According to ML-HSE06, BiAl3O6 (C2) has a predicted Eg (with SOC) of 4.29 eV.

According to ML-r2SCAN+U, KTa(PO4)F (P-1) (at 300 K) has a median mean free path of heat carriers of 4.4 nm.